Formula & Method & Remark & Band offset VBM(first layer) − VBM(second layer) [eV] \\
\hline
β-AlGaO₃/β-Al₁.₅In₀.₂₅Ga₀.₂₅O₃ interface, (−201) orientation, at the in-plane lattice constant of β-Al₀.₅Ga₁.₅O₃ & an ML model of a dielectric-dependent hybrid + SOC & this method failed a lab check & -0.1 \\
PbTiO₃/KNbO₃ interface, (001) orientation, at the in-plane lattice constant of Ba₀.₅Pb₀.₅TiO₃ & an ML model of a dielectric-dependent hybrid + SOC & this method failed a lab check & 1.0 \\
NaTaO₃/BaTi₀.₇₅Hf₀.₂₅O₃ interface, (001) orientation, at the in-plane lattice constant of SrTiO₃ & an ML model of a dielectric-dependent hybrid + SOC & this method failed a lab check & -0.4 \\
BiScO₃/YScO₃ interface, (001) orientation, at the in-plane lattice constant of KTa₀.₇₅Nb₀.₂₅O₃ & an ML model of a dielectric-dependent hybrid + SOC & this method failed a lab check & 0.8 \\